ML estimates for possibly hypothetical materials:

amorphous B54Y35N11 oxide
functional: ML-r2SCAN+rVV10
remark: a learned potential made the glass
E: 79 GPa

amorphous Si20B14N19H47 (1.950 g/cm3)
functional: ML-r2SCAN+rVV10
remark: a learned potential made the glass
E: 76 GPa

amorphous Fe77Ti15Si8
functional: ML-r2SCAN
remark: a learned potential made the glass; the modulus is about 15% above a fully relaxed glass's
E: 140 GPa

Hf22.6La7.2Si4.5Al3.4O46.7N15.6 glass
functional: ML-r2SCAN+rVV10
remark: a learned potential made the glass
E: 128 GPa

amorphous B80Hf12P8 oxide
functional: ML-r2SCAN+rVV10
remark: a learned potential made the glass
E: 42.7 GPa

amorphous Sn14Ge8Te78
functional: ML-r2SCAN+rVV10
remark: a learned potential made the glass
E: 21.9 GPa

amorphous 69HfO2·25SiO2·6TiO2
functional: ML-r2SCAN+rVV10
remark: a learned potential made the glass
E: 119 GPa

amorphous Si62C35H3 (2.134 g/cm3)
functional: ML-r2SCAN+rVV10
remark: a learned potential made the glass
E: 119 GPa

amorphous 54.5ZnO-35.6WO3-4.7In2O3-5.2ZrO2 (mol%)
functional: ML-r2SCAN+rVV10
remark: a learned potential made the glass
E: 63 GPa

amorphous 33.3Al2O3-20La2O3-33.3HfO2-13.3Y2O3 (mol%)
functional: ML-r2SCAN+rVV10
remark: a learned potential made the glass
E: 114 GPa

amorphous Si77H23 (2.302 g/cm3)
functional: ML-r2SCAN+rVV10
remark: a learned potential made the glass
E: 102 GPa

amorphous Hf47Ta41Pb12 oxide
functional: ML-r2SCAN+rVV10
remark: a learned potential made the glass
E: 103 GPa

amorphous W47Zr12Te41
functional: ML-r2SCAN+rVV10
remark: a learned potential made the glass
E: 60 GPa

amorphous 51GeO2-32.3TiO2-12.5TeO2-4.2Nb2O5 (mol%)
functional: ML-r2SCAN+rVV10
remark: a learned potential made the glass
E: 63 GPa

amorphous 40.8Bi2O3-59.2ZnO (mol%)
functional: ML-r2SCAN+rVV10
remark: a learned potential made the glass
E: 50.2 GPa

amorphous Co79Ir10B11
functional: ML-r2SCAN
remark: a learned potential made the glass; the modulus is about 15% above a fully relaxed glass's
E: 161 GPa

amorphous Ta60Ni40
functional: ML-r2SCAN
remark: a learned potential made the glass; the modulus is about 15% above a fully relaxed glass's
E: 145 GPa

amorphous 78HfO2·12ZrO2·10BaO
functional: ML-r2SCAN+rVV10
remark: a learned potential made the glass
E: 128 GPa

amorphous 89.5SiO2·10.5K2O
functional: ML-r2SCAN+rVV10
remark: a learned potential made the glass
E: 48.8 GPa

amorphous Si80P20
functional: ML-r2SCAN
remark: a learned potential made the glass; the modulus is about 15% above a fully relaxed glass's
E: 89 GPa

amorphous In27Si39Te34
functional: ML-r2SCAN+rVV10
remark: a learned potential made the glass
E: 39.9 GPa

amorphous 72SiO2-17MgO-11HfO2 (mol%)
functional: ML-r2SCAN+rVV10
remark: a learned potential made the glass
E: 78 GPa

amorphous Ge24Te23Se53
functional: ML-r2SCAN+rVV10
remark: a learned potential made the glass
E: 15.3 GPa

amorphous 19.8Ga2O3-35.9SnO2-31.1ZrO2-13.2ZnO (mol%)
functional: ML-r2SCAN+rVV10
remark: a learned potential made the glass
E: 124 GPa

amorphous Si23N13H64 (1.970 g/cm3)
functional: ML-r2SCAN+rVV10
remark: a learned potential made the glass
E: 58 GPa

amorphous Ni50Si25H25 (2.175 g/cm3)
functional: ML-r2SCAN+rVV10
remark: a learned potential made the glass
E: 135 GPa

amorphous 63.9In2O3·36.1CaO
functional: ML-r2SCAN+rVV10
remark: a learned potential made the glass
E: 99 GPa

amorphous Al0.55Bi0.45O0.614N0.59
functional: ML-r2SCAN+rVV10
remark: a learned potential made the glass
E: 94 GPa

amorphous Ga62Si24Hf14 oxide
functional: ML-r2SCAN+rVV10
remark: a learned potential made the glass
E: 100 GPa

amorphous Nb59Ge7S34
functional: ML-r2SCAN+rVV10
remark: a learned potential made the glass
E: 133 GPa

amorphous Ge36Sb4Se60
functional: ML-r2SCAN+rVV10
remark: a learned potential made the glass
E: 20.8 GPa

amorphous Fe51Zr40P9
functional: ML-r2SCAN
remark: a learned potential made the glass; the modulus is about 15% above a fully relaxed glass's
E: 105 GPa